# Machine-learning estimates for real and hypothetical materials

At the ML model of the study of a defect (r2SCAN, against HSE06's band edges) level, the point defect Al(i) in hafnium vanadium indium oxide Hf7VIn2O19 [Fm-3m] (remark: further charges may be stable) shows a mid-gap defect formation energy in the most favourable chemical-potential limit of 1.49 eV.
At the ML-r2SCAN with HSE06 band edges level, CoSi on ZnO(10-10) (remark: this method failed a lab check) shows an electron Schottky barrier of -0.11 eV.
According to ML-r²SCAN, the intermetallic CeIr2 (111) surface [Fd-3m] has a WF of 2.96 eV.
According to ML-r2SCAN+rVV10 with HSE06 band edges, a RbF (100)/YAlO3 (100) stack, fit 2 has a valence band offset Ev(RbF) − Ev(YAlO3) of -2.22 eV.